Surrogate-model predictions

orthorhombic Co2Si(001) on a hexagonal Pm(0001) substrate / ML-estimated r2SCAN+rVV10 / work of separation: 3.44 J/m²
zircon-type HfSiO4(100) on a tetragonal Sm2O2Te(101) substrate / ML-estimated r2SCAN+rVV10 / work of separation: 1.12 J/m²
bcc Nb(110) on a fluorite-type PtIn2(111) substrate / ML-estimated r2SCAN+rVV10 / work of separation: 2.53 J/m²
β-W(110) on an orthorhombic GeAsSe(001) substrate / ML-estimated r2SCAN+rVV10 (remark: this method failed a lab check: work of separation) / work of separation: 2.61 J/m²
Pm-3n W(100) on Pnma Ir2Si(001) / ML-estimated r2SCAN+rVV10 / work of separation: 5.41 J/m²
R-3m HgIn(11-20) on F-43m ZnSe(110) / ML-estimated r2SCAN+rVV10 (remark: this method failed a lab check: work of separation) / work of separation: 0.57 J/m²
rock-salt NdSb(100) on a tetragonal NbP(001) substrate / ML-estimated r2SCAN+rVV10 / work of separation: 2.35 J/m²
R-3m RbTmS2(0001) on R-3m RbHoS2(0001) / ML-estimated r2SCAN+rVV10 / work of separation: 1.29 J/m²
Pb(111) in contact with MoB2(01−12) (rhombohedral MoB2 structure) / ML-estimated r2SCAN+rVV10 (remark: this method has passed no lab check, and failed one on pairs that react) / work of separation: 1.98 J/m²
bcc Ta(100) on a tetragonal SnO2(100) substrate / ML-estimated r2SCAN+rVV10 (remark: this method failed a lab check: work of separation) / work of separation: 4.1 J/m²
cubic TiC(100) on an orthorhombic TiSi(110) substrate / ML-estimated r2SCAN+rVV10 / work of separation: 2.2 J/m²
Pd(001) in contact with LaGaO3(010) (orthorhombic perovskite structure) / ML-estimated r2SCAN+rVV10 (remark: this method failed a lab check: a work of adhesion's change between two substrates) / work of separation: 2.04 J/m²
tetragonal Nb5Si3(110) on a fcc Al(100) substrate / ML-estimated r2SCAN+rVV10 / work of separation: 3.55 J/m²
hexagonal Ti(10-10) on a tetragonal Y2BiO2(101) substrate / ML-estimated r2SCAN+rVV10 / work of separation: 2.69 J/m²
cubic HfN(100) on an orthorhombic Cu2GeTe3(010) substrate / ML-estimated r2SCAN+rVV10 / work of separation: 1.07 J/m²
cubic ScF3(110) on a delafossite CuCrO2(1-102) substrate / ML-estimated r2SCAN+rVV10 / work of separation: 0.88 J/m²
hexagonal Hf(10-10) on a trigonal Ag2F(01-11) substrate / ML-estimated r2SCAN+rVV10 / work of separation: 3.56 J/m²
orthorhombic CaTi2O4(010) on an α-V3S(101) substrate / ML-estimated r2SCAN+rVV10 / work of separation: 2.55 J/m²
trigonal Hf2N2S(0001) on a tetragonal CdAs2(100) substrate / ML-estimated r2SCAN+rVV10 / work of separation: 0.62 J/m²
orthorhombic Rh2O3(100) on a tetragonal SrWO4(001) substrate / ML-estimated r2SCAN+rVV10 / work of separation: 1.91 J/m²
La(111) in contact with LaAlO3(11−20) (rhombohedral perovskite structure) / ML-estimated r2SCAN+rVV10 (remark: this method failed a lab check: a work of adhesion's change between two substrates) / work of separation: 1.67 J/m²
Cmcm LaRh(111) on Cmcm YGe(001) / ML-estimated r2SCAN+rVV10 / work of separation: 1.98 J/m²
cubic GaP(110) on a cubic Ca3BiN(110) substrate / ML-estimated r2SCAN+rVV10 / work of separation: 0.87 J/m²
P6/mmm CoSn(10-10) on Fddd TiGe2(010) / ML-estimated r2SCAN+rVV10 / work of separation: 2.51 J/m²